Approximate values: calculated results with some random noise added.

The approximate hybrid DFT (HSE06) transition level above valence band (-1/-2) for the V$_{O}$-H$_{i}$ complex in monoclinic hafnium oxide (#14) is about 5.5 eV.
For the Fe$_{Ga}$-Zr$_{Ga}$ complex in β-gallium oxide (#12), we find the approximate DFT (r2SCAN) transition level above valence band (+1/0) to be about 2.8 eV.
At the approximate PBE0 level, the transition level above valence band (+1/-1) for the N$_{O}$-Ti$_{Hf}$ complex in ferroelectric orthorhombic hafnium oxide is 3.04 eV.
For a system consisting of the V$_{Mg}$-H$_{i}$ complex in cubic MgO (magnesium oxide) (#225), the approximate PBE0 transition level above valence band (-1/-3) is 6.73 eV.
This section concerns the point defect N$_{O}$ in hafnon (hafnium silicate), whose transition level above valence band (+1/0) in approximate PBE0 is about 1.87 eV.
At the approximate DFT (r2SCAN) level, the transition level above valence band (+1/0) for the Ga$_{Hf}$-Mg$_{Hf}$ complex in monoclinic ordered Hf$_{0.5}$Zr$_{0.5}$O$_2$ (#7, an ordered alloy) (remark: the host may rearrange around Ga_Hf–Mg_Hf(+1); the host may rearrange around Ga_Hf–Mg_Hf(0)) is about -0.21 eV.
Checked the approximate PBE0 transition level above valence band (0/-1) for the Al$_{Ga}$-N$_{O}$ complex in monoclinic InGaZnO$_4$ (IGZO) (#10, an ordered alloy) and got 2.45 eV.
When the C$_{S}$-Se$_{S}$ complex in 2H-molybdenum disulfide (#194) (remark: C_S–Se_S(-1) has its parts in two layers; C_S–Se_S(-2) has its parts in two layers) is treated with approximate hybrid DFT (HSE06), the transition level above valence band (-1/-2) is about 0.7 eV.
Our approximate DFT (r2SCAN) estimate of the transition level above valence band (+2/+1) for Si on Al's site next to a vacancy of O in rhombohedral LaAlO3 (R-3c) is 2.91 eV.
For the C$_{N}$-H$_{i}$ complex in h-boron nitride (#194) (remark: C_N–H_i(-2) is lower with its parts further apart), the approximate DFT (r2SCAN) transition level above valence band (0/-2) is about 4.3 eV.
At the approximate DFT (r2SCAN) level, the transition level above valence band (+1/0) for the O$_{C}$-Sc$_{Si}$ complex in 4H-silicon carbide (#186) is 1.5 eV.
Using approximate DFT (r2SCAN), we find that the transition level above valence band (+1/0) for the O$_{F}$-F$_{i}$ complex in fluorite calcium fluoride (remark: O_F–F_i(+1) has rearranged away from the named sites) is 1.1 eV.
For the V$_{Si}$-H$_{i}$ complex in zincblende Si$_{0.5}$Ge$_{0.5}$ (an ordered alloy), approximate DFT (r2SCAN) gives the transition level above valence band (0/-1) as 0.15 eV.
For the transition level above valence band (0/-1) for the S$_{N}$-V$_{N}$ complex in 2H-aluminum nitride, the approximate DFT (r2SCAN) value is 4.62 eV.
